monoclinic Ti2VO5 (P21/m) by ML-r2SCAN+U => E_f -3.05 eV per atom
tetragonal NdOF (P4/nmm), (001)-oriented surface, from the bulk band edges by ML-HSE06 (remark: 4f levels left out) => E_vac − E_VBM 7.89 eV